Estimated by a model fitted to DFT

Within ML-HSE06, Li on La's site next to Si on La's site in hexagonal La2O3 (P-3m1) is found to have a binding energy of the complex for Li$_\text{La}$[0] + Si$_\text{La}$[+] ⇌ (Li$_\text{La}$-Si$_\text{La}$)[+] (energy released on pairing) of 0.62 eV.